ML estimates for real and hypothetical materials (not simulated directly):

At the ML-r²SCAN+rVV10 level, O78Si22 glass (density 2.143 g/cm³) (remark: a learned potential made the glass) shows an energy of formation from the elements of -2.29 eV/atom.